Formula & Space group & Case & Method & Remark & Result \\
\hline
orthorhombic CaMn3N2I2 & Pbca & temperature: 300 & ML-r²SCAN+rVV10 & - & isotropic average of the lattice thermal conductivity tensor at 300 K without isotopic disorder (phonon Boltzmann equation, r2SCAN meta-GGA) 1.05 W m-1 K-1 \\
ZrO2/W3La interface & - & - & ML-DFT-r2SCAN & a learned potential made the glass; this method failed a lab check & eWF 3.57 eV \\